These calculated values have been blurred a little, so none is exact

Compound & Symmetry & Case & Theory & E$_{b}$ (neutral pair from neutral constituents, > 0 is attractive) [eV] \\
\hline
monoclinic zirconia & P2$_{1}$/c & Cl$_\text{O}$-N$_\text{O}$ associate & approximate HSE06 hybrid DFT & 3.55 \\